MgIr3Si7 (R-3c) | ML-DFT-r2SCAN | sunlight absorbed by an opaque piece 55.8 %
HfFeSi3 (Pmmm) | ML-DFT-r2SCAN | sunlight absorbed by an opaque piece 47.5 %
Au5GeBi (#123) | ML-DFT-r2SCAN | sunlight absorbed by an opaque piece 31.4 %
La-Rh compound La6Rh5 (#162) | ML-DFT-r2SCAN | sunlight absorbed by an opaque piece 46.1 %
Mg-Ga compound MgGa (#88) | ML-DFT-r2SCAN | sunlight absorbed by an opaque piece 28.1 %
Sc3Ag2 (P-3m1) | ML-DFT-r2SCAN | sunlight absorbed by an opaque piece 44.9 %
YIrSb (yttrium iridium antimonide) (#109) | ML-r2SCAN+rVV10 | sunlight absorbed by an opaque piece 50.4 %
ZrInGaSn (Pmmm) | ML-DFT-r2SCAN | sunlight absorbed by an opaque piece 31.7 %
Sc6GeS5 (#12) | ML-DFT-r2SCAN | sunlight absorbed by an opaque piece 47.8 %
Ba3Sr2Ga2Si4Sn4Ge2 (#139) | ML-DFT-r2SCAN | sunlight absorbed by an opaque piece 44.1 %
Ta4InGeC2 (P-6m2) | ML-DFT-r2SCAN | sunlight absorbed by an opaque piece 44.2 %
Zr4ScAl4GeTe10 (Pm) | ML-r2SCAN+rVV10 | sunlight absorbed by an opaque piece 59.6 %
Th3Si2S (#71) | ML-DFT-r2SCAN | sunlight absorbed by an opaque piece 55.1 %
In2Ga2Sb2Se3 (#12) | ML-r2SCAN+rVV10 | sunlight absorbed by an opaque piece 65.4 %
Lu-Rh-Pd-Pt compound LuRhPdPt (#47) | ML-DFT-r2SCAN | sunlight absorbed by an opaque piece 40.2 %
Fe5Ag7Pd4Pt21 (I4/mmm) | ML-DFT-r2SCAN | sunlight absorbed by an opaque piece 29.3 %
Pd4Cu3Zn (C2/m) | ML-DFT-r2SCAN | sunlight absorbed by an opaque piece 35.1 %
Sr21Y3P32Au16 (#156) | ML-DFT-r2SCAN | sunlight absorbed by an opaque piece 63.8 %
In3As2Te2 (#12) | ML-r2SCAN+rVV10 | sunlight absorbed by an opaque piece 57.8 %
Y5Au3 (P63/mcm) | ML-DFT-r2SCAN | sunlight absorbed by an opaque piece 40.5 %
Ba-Zn-Co-Ni compound BaZn2Co2Ni2 (#215) | ML-DFT-r2SCAN | sunlight absorbed by an opaque piece 39.9 %
Zr4SbN2Se (P-6m2) | ML-DFT-r2SCAN | sunlight absorbed by an opaque piece 42.2 %
Ca2MnAl18Ga3Ir15 (I4/m) | ML-DFT-r2SCAN | sunlight absorbed by an opaque piece 48.3 %
Sc-Cu compound Sc3Cu (#62) | ML-DFT-r2SCAN | sunlight absorbed by an opaque piece 44.0 %
Sc-Mg-Zr compound Sc2Mg5Zr (#38) | ML-DFT-r2SCAN | sunlight absorbed by an opaque piece 37.4 %
Au2Co4SbAs3 (#115) | ML-DFT-r2SCAN | sunlight absorbed by an opaque piece 45.1 %
Er-Pd-Ga compound ErPdGa (#5) | ML-DFT-r2SCAN | sunlight absorbed by an opaque piece 41.1 %
LaSmGa6Ge2 (lanthanum samarium gallium germanide) (#8) | ML-DFT-r2SCAN | sunlight absorbed by an opaque piece 31.3 %
Cr-Rh-Au compound CrRhAu2 (#123) | ML-DFT-r2SCAN | sunlight absorbed by an opaque piece 35.6 %
BaRhAl4 (P2/m) | ML-DFT-r2SCAN | sunlight absorbed by an opaque piece 44.7 %
Sc5AlB2 (scandium aluminum boride) (#140) | ML-DFT-r2SCAN | sunlight absorbed by an opaque piece 46.4 %
Ca3Pd2Au3 (Cmcm) | ML-DFT-r2SCAN | sunlight absorbed by an opaque piece 42.2 %